Learned estimates of DFT results for real and hypothetical materials:

- Ga2AlAsS3 (space group P1), temperature: 300: ML-r²SCAN average lattice thermal conductivity κL at room temperature without isotope scattering (Boltzmann transport equation, r2SCAN) 14 W m⁻¹ K⁻¹
- Tl2IrBr4F2 (space group I4/mmm): ML-r2SCAN+rVV10 effective mass (holes) 1.8 m0
- α-In2Se3 monolayer (tetrahedral In down)/Ag(100): ML-r2SCAN+rVV10 work of separation without relaxation 0.6 J m⁻²
- Al2 Au2 Sm1 (space group P4/nmm, no. 129), (112)-oriented surface: ML-r²SCAN WF 4.1 eV
- Ba3Al2F12 (space group Pnnm), Sc on Al's site: ML-HSE (remark: further charges may be stable) (0/1−) acceptor level above the valence band 7.9 eV
- amorphous Sc74B17Ir9 oxide: ML-r²SCAN (remark: a learned potential made the glass) static relative permittivity 17
- Be4 Ca4 Ge8 O21 Te3 (space group P3, no. 143), (12-30)-oriented surface, from the bulk band edges: ML-r2SCAN+U IP 6.2 eV
- Al2 Cu1 F2 O7 Si2 (space group Pnma, no. 62), neutral V_Al, μ_Al at the Al-rich limit: ML-r²SCAN E_f 14.2 eV
- SrMo6Te8 (space group R-3), (0001) surface: ML-RPBE RPBE-calculated carbon adsorption energy ΔE_C* 3.5 eV
- Ru2Si on Ge(001): ML-r2SCAN with HSE06 band edges (remark: this method failed a lab check) n-type Schottky barrier 0.6 eV
- Ca5 Sn1 Te6 (space group C2/m, no. 12): ML-r2SCAN+rVV10 shear modulus 27 GPa
- Mo2 Nb3 Ta2 (space group C2/m, no. 12): ML-r²SCAN room-temperature resistivity 15 μΩ·cm
- Hf4 Rh1 Ru3 (space group Im-3m, no. 229): ML-r²SCAN formation enthalpy -0.9 eV/atom
- B1 Cu1 Mg2 S4 (space group Pmn2_1, no. 31): ML-r2SCAN+rVV10 average lattice thermal conductivity κL at room temperature without isotope scattering (Boltzmann transport equation, r2SCAN) 5 W m⁻¹ K⁻¹
- W(110) on LiAlO2(100) (γ-LiAlO2 structure): ML-r2SCAN+rVV10 (remark: this method failed a lab check) interfacial work of separation 1.0 J m⁻²
- ZnBeSe2 (space group P41212), (100) surface: ML-r²SCAN IP 6.2 eV
- molybdenum trioxide (space group Pnma, no. 62), Li_i: ML-r2SCAN+rVV10 with HSE06 band edges (remark: further charges may be stable) (1+/0) donor level above the valence band 2.9 eV
- Cu6Nb3Zn (space group P21/m): ML-r²SCAN formation enthalpy 0.0 eV/atom
- N6 Sr3 Ta2 Zn1 (space group Ia-3, no. 206), migration of the Sr vacancy, ion charge: 2, path: the easiest: ML-r2SCAN on a learned potential's paths migration energy 1.3 eV
- Ge9 Ir3 La8 Zn4 (space group Pmmm, no. 47): ML-r²SCAN Drude plasma energy ħΩ_p 2.3 eV
- KTaO3–KTa0.25Nb0.75O3 heterointerface (substrate: NaTa0.25Sb0.75O3(001)): an ML model of a dielectric-dependent hybrid + SOC (remark: this method failed a lab check) CBM of KTa0.25Nb0.75O3 relative to KTaO3 -0.6 eV
- Cs2CaLaS3 (space group P-1), neutral S vacancy, S-rich: ML-r2SCAN+rVV10 E_f 5.2 eV
- amorphous Sb24As7Se69: ML-r2SCAN+rVV10 (remark: a learned potential made the glass) dens. 4.9 g/cm^3
- B1 Cu1 Li2 S5 Sn1 (space group C222_1, no. 20): ML-HSE estimated band gap 2.5 eV
- amorphous Zr0.7Be0.3O1.7 in contact with GaN: ML-r2SCAN with hybrid band edges (remark: a learned potential made the glass; this method failed a lab check) conduction band offset (Zr0.7Be0.3O1.7 relative to GaN) 1.5 eV
- Mg2Sc2Bi2Au13 (space group Pbcn): ML-GGA-PBEsol formation enthalpy -0.4 eV/atom
- Ba6 Ca4 O20 Sn5 (space group Pnma, no. 62): ML-r2SCAN+rVV10 estimated band gap 3.0 eV
- Li3 Mg2 N4 V1 (space group C2/c, no. 15): ML-r²SCAN electron band mass 2.0 m0
- 1T'-MoTe2(001)/cubic Lu2O3(110) contact: ML-r2SCAN+rVV10 with HSE06 band edges (remark: this method failed a lab check) n-type Schottky barrier 3.9 eV
- a-ZrTiYHfOx (Zr:Ti:Y:Hf = 37:26:25:12): ML-r²SCAN (remark: a learned potential made the glass) static relative permittivity 23
- Al11 Ga1 O24 Se2 Sr8 (space group I-4m2, no. 119): ML-r2SCAN+rVV10 bulk modulus B0 95 GPa
- bilayer GeS: ML-r2SCAN+rVV10 (remark: this method failed a lab check) work of adhesion 0.46 J m⁻²